{"formula": "Ag2HgGeRu2Se3S5", "sg": "P-1", "xc": "ML-r²SCAN and r²SCAN+rVV10", "static εr": 15.9}
{"formula": "monoclinic CLu2MnN2O3", "sg": "P2_1/c", "xc": "ML-DFT (r2SCAN)", "static εr": 13.4}
{"formula": "orthorhombic As4Ca3Ga2", "sg": "Pnnm", "xc": "ML-r²SCAN and r²SCAN+rVV10", "static εr": 17.9}
{"formula": "orthorhombic Al16N17Sc", "sg": "Cmc2_1", "xc": "ML-r²SCANh", "static εr": 8.5}
{"formula": "hexagonal B2O2Sr", "sg": "P6_3/mmc", "xc": "ML-DFT (r2SCAN)", "static εr": 9.3}
{"formula": "TiSn3O8", "sg": "Cmmm", "xc": "ML-DFT (r2SCAN)", "static εr": 19.7}
{"formula": "Rb2NaInP2", "sg": "Ibam", "xc": "ML-hybrid DFT (HSE06)", "static εr": 11.5}
{"formula": "monoclinic AgInSe3Zn", "sg": "Cm", "xc": "ML-r²SCAN and r²SCAN+rVV10", "static εr": 10.7}
{"formula": "monoclinic AgFMoO3", "sg": "P2_1/m", "xc": "ML-r²SCAN and HSE06", "static εr": 14.1}
{"formula": "orthorhombic KN3", "sg": "Imm2", "xc": "ML-r²SCAN, with HSE06's ε∞", "static εr": 4.77}
{"formula": "La6CdGe2S14", "sg": "P-1", "xc": "ML-DFT (r2SCAN)", "static εr": 17.8}
{"formula": "monoclinic AsFO", "sg": "P2_1", "xc": "ML-r²SCAN and r²SCAN+rVV10", "static εr": 5.31}
{"formula": "rhombohedral BaMgO2", "sg": "R-3m", "xc": "ML-HSEsol", "static εr": 25.9}
{"formula": "Ca2In2O5", "sg": "Ima2", "xc": "ML-r²SCANh", "static εr": 13.0}
{"formula": "MgReTi2O6", "sg": "P1", "xc": "ML-r²SCAN+U and HSE06", "static εr": 20.8}
{"formula": "triclinic Ba7Bi2In2P4", "sg": "P-1", "xc": "ML-DFT (r2SCAN)", "static εr": 20.3}
{"formula": "orthorhombic AsBe3InTe3", "sg": "Pmn2_1", "xc": "ML-HSEsol", "static εr": 9.4}
{"formula": "hexagonal CFKMnO3", "sg": "P-6c2", "xc": "ML-r²SCAN+U and HSE06", "static εr": 7.1}
{"formula": "monoclinic AlO9P3", "sg": "Cc", "xc": "ML-DFT (r2SCAN)", "static εr": 5.39}
{"formula": "trigonal BaO2Sn2SrTe2", "sg": "P3m1", "xc": "ML-DFT (r2SCAN)", "static εr": 22.6}
{"formula": "trigonal Ca3Cd2O15Ra6Sr4", "sg": "P-3m1", "xc": "ML-DFT (r2SCAN)", "static εr": 25.1}
{"formula": "triclinic Cs2F9FrGe3", "sg": "P-1", "xc": "ML-DFT (r2SCAN)", "static εr": 7.7}
{"formula": "tetragonal Ca4NO4Sc", "sg": "I4/mmm", "xc": "ML-DFT (r2SCAN)", "static εr": 21.9}
{"formula": "monoclinic La2MgMnO6", "sg": "C2/c", "xc": "ML-r²SCAN+U, with HSE06's ε∞", "static εr": 25.6}